Estimates for ideal, clean interfaces

| crystal | method | ideal work of separation (W_sep) [J/m^2] |
|---|---|---|
| hexagonal lead iodide (0001) [4H polytype] on top of yellow thallium iodide (010) | ML-predicted r2SCAN+rVV10 | 0.2 |